Estimated by a model fitted to DFT

{"compound": "wurtzite GaN", "space_group": "P63mc", "system": "interstitial Be next to interstitial Cl", "method": "surrogate HSE06", "remark": "shallow levels aren't counted", "transition level above valence band (+2/+1) [eV]": 1.53}
{"compound": "fluorite calcium fluoride", "system": "gallium substitutional on fluorine neighboring a nitrogen substitutional on fluorine", "method": "surrogate HSE06", "remark": "shallow levels aren't counted", "transition level above valence band (0/-1) [eV]": 6.14}
{"compound": "rutile TiO2", "space_group": "P42/mnm", "system": "Mg on Ti's site next to interstitial F", "method": "ML-predicted HSE06", "remark": "shallow levels aren't counted", "transition level above valence band (-2/-3) [eV]": 0.87}
{"compound": "2H-aluminum nitride", "system": "niobium substitutional on aluminum neighboring a lithium interstitial defect", "method": "ML-HSE06", "remark": "shallow levels aren't counted", "transition level above valence band (0/-1) [eV]": 4.78}
{"compound": "HZO (HfZrO4)", "space_group": "Pc", "system": "lutetium substitutional on zirconium neighboring a silicon substitutional on hafnium, long-range-ordered alloy", "method": "ML-estimated HSE06", "remark": "shallow levels aren't counted", "transition level above valence band (-1/-3) [eV]": 5.15}
{"compound": "zinc-blende gallium(III) arsenide", "system": "silver substitutional on gallium neighboring a nitrogen substitutional on arsenic", "method": "estimated HSE06", "remark": "shallow levels aren't counted", "transition level above valence band (-1/-2) [eV]": 0.55}
{"compound": "baddeleyite-type hafnium dioxide", "system": "cobalt interstitial defect neighboring a sodium interstitial defect", "method": "estimated HSE06", "remark": "shallow levels aren't counted", "transition level above valence band (0/-2) [eV]": 5.64}
{"compound": "hafnium orthosilicate (HfSiO4)", "space_group": "I41/amd", "system": "germanium substitutional on silicon neighboring a carbon interstitial defect", "method": "ML-HSE06", "remark": "shallow levels aren't counted", "transition level above valence band (+4/+2) [eV]": 2.45}
{"compound": "rock-salt magnesia", "system": "aluminum substitutional on magnesium neighboring a cobalt interstitial defect", "method": "surrogate HSE06", "remark": "shallow levels aren't counted", "transition level above valence band (+4/+3) [eV]": 0.62}
{"compound": "h-boron nitride", "system": "silver substitutional on boron neighboring a carbon substitutional on boron", "method": "surrogate HSE06", "remark": "shallow levels aren't counted", "transition level above valence band (0/-1) [eV]": 2.08}
{"compound": "CuAu-I ordered InGaAs2", "system": "molybdenum substitutional on indium neighboring a niobium substitutional on indium, long-range-ordered alloy", "method": "estimated HSE06", "remark": "shallow levels aren't counted", "transition level above valence band (+1/0) [eV]": 0.53}
{"compound": "zinc-blende ZnSe", "system": "silicon substitutional on zinc neighboring a strontium substitutional on zinc", "method": "ML-HSE06", "remark": "shallow levels aren't counted", "transition level above valence band (+2/0) [eV]": 1.99}
{"compound": "sinoite (disilicon dinitride oxide)", "system": "nitrogen-on-oxygen antisite defect neighboring a tellurium substitutional on nitrogen", "method": "ML-predicted HSE06", "remark": "shallow levels aren't counted", "transition level above valence band (+2/+1) [eV]": 0.91}
{"compound": "m-zirconium oxide", "system": "silicon substitutional on zirconium neighboring a beryllium interstitial defect", "method": "ML-estimated HSE06", "remark": "shallow levels aren't counted", "transition level above valence band (0/-1) [eV]": 4.98}
{"compound": "rutile stannic oxide", "space_group": "P42/mnm", "system": "aluminum substitutional on tin neighboring a magnesium substitutional on tin", "method": "ML-estimated HSE06", "remark": "shallow levels aren't counted", "transition level above valence band (+1/0) [eV]": 0.41}
{"compound": "carbon (C)", "space_group": "Fd-3m", "system": "titanium on a lattice site neighboring a hydrogen interstitial defect", "method": "estimated HSE06", "remark": "shallow levels aren't counted", "transition level above valence band (+1/0) [eV]": 2.46}
{"compound": "α-quartz SiO2", "space_group": "P3221", "system": "Be on Si's site next to interstitial N", "method": "ML-predicted HSE06", "remark": "shallow levels aren't counted", "transition level above valence band (+2/+1) [eV]": 0.49}
{"compound": "zinc-blende SiGe", "space_group": "F-43m", "system": "phosphorus substitutional on silicon neighboring a nitrogen interstitial defect, long-range-ordered alloy", "method": "ML-estimated HSE06", "remark": "shallow levels aren't counted", "transition level above valence band (+1/0) [eV]": 0.09}
{"compound": "tetragonal strontium titanium oxide", "system": "manganese substitutional on titanium neighboring a scandium substitutional on titanium", "method": "estimated HSE06", "remark": "shallow levels aren't counted", "transition level above valence band (+1/0) [eV]": 0.58}
{"compound": "diamond cubic silicon", "space_group": "Fd-3m", "system": "lattice vacancy neighboring a chromium interstitial defect", "method": "surrogate HSE06", "remark": "shallow levels aren't counted", "transition level above valence band (0/-1) [eV]": 0.75}
{"compound": "cubic Sc2O3", "space_group": "Ia-3", "system": "S on O's site next to a vacancy of O", "method": "ML-predicted HSE06", "remark": "shallow levels aren't counted", "transition level above valence band (+4/+2) [eV]": 1.45}
{"compound": "cubic boron arsenide", "system": "chlorine substitutional on arsenic neighboring a scandium substitutional on boron", "method": "ML-estimated HSE06", "remark": "shallow levels aren't counted", "transition level above valence band (+2/+1) [eV]": 0.68}
{"compound": "rhombohedral lanthanum aluminum oxide", "system": "manganese substitutional on aluminum neighboring a silicon substitutional on aluminum", "method": "estimated HSE06", "remark": "shallow levels aren't counted", "transition level above valence band (+2/+1) [eV]": 1.64}
{"compound": "alpha-aluminium oxide", "space_group": "R-3c", "system": "beryllium substitutional on aluminum neighboring an iron substitutional on aluminum", "method": "ML-HSE06", "remark": "shallow levels aren't counted", "transition level above valence band (+2/+1) [eV]": 0.39}
{"compound": "4H-silicon carbide", "system": "beryllium substitutional on silicon neighboring an antimony substitutional on carbon", "method": "ML-estimated HSE06", "remark": "shallow levels aren't counted", "transition level above valence band (+2/+1) [eV]": 0.23}
{"compound": "2H-MoS2", "space_group": "P63/mmc", "system": "Li on Mo's site next to interstitial N", "method": "estimated HSE06", "remark": "shallow levels aren't counted", "transition level above valence band (0/-1) [eV]": 0.54}
{"compound": "cubic yttrium(III) oxide", "space_group": "Ia-3", "system": "niobium substitutional on yttrium neighboring a lithium interstitial defect", "method": "ML-HSE06", "remark": "shallow levels aren't counted", "transition level above valence band (+1/0) [eV]": 5.28}
{"compound": "hexagonal La2O3", "space_group": "P-3m1", "system": "C on La's site next to a vacancy of O", "method": "surrogate HSE06", "remark": "shallow levels aren't counted", "transition level above valence band (-5/-6) [eV]": 5.14}
{"compound": "zinc-blende ZnS", "space_group": "F-43m", "system": "aluminum substitutional on zinc neighboring a phosphorus substitutional on sulfur", "method": "estimated HSE06", "remark": "shallow levels aren't counted", "transition level above valence band (+1/0) [eV]": 0.12}
{"compound": "bixbyite In2O3", "space_group": "Ia-3", "system": "Ca on In's site next to S on O's site", "method": "ML-estimated HSE06", "remark": "shallow levels aren't counted", "transition level above valence band (+1/-1) [eV]": 2.1}
{"compound": "monoclinic gallia", "system": "silver substitutional on gallium neighboring an iron substitutional on gallium", "method": "ML-estimated HSE06", "remark": "shallow levels aren't counted", "transition level above valence band (+2/+1) [eV]": 0.29}
{"compound": "wurtzite ZnO", "space_group": "P63mc", "system": "vacancy of Zn next to interstitial Mn", "method": "estimated HSE06", "remark": "shallow levels aren't counted", "transition level above valence band (+1/0) [eV]": 1.45}